# Output of a DFT surrogate for known or invented materials (not simulated directly)

crystal; symmetry; functional; remark; predicted band gap [eV]
Ba4SnS5; I4/m; ML-DFT-HSE06; -; 2.32
PuCoGeMoAs2; P21/m; ML-DFT-HSE06; -; 0.00
Tm2LaO; R-3m; ML-DFT-HSE06; 4f levels left out; 0.00
HfSi4O10; I-4; ML-DFT-HSE06; -; 7.31
RbSb3O4Br2; Amm2; ML-DFT-HSE06; -; 2.79
NiVSbO6; P-31c; ML-DFT-HSE06; -; 2.61
Ag5Sb2Sc12; C2/m; ML-DFT-HSE06; -; 0.00
SZnGa2P3BN8; Pc; ML-DD-RSH-CAM with spin-orbit coupling; -; 5.76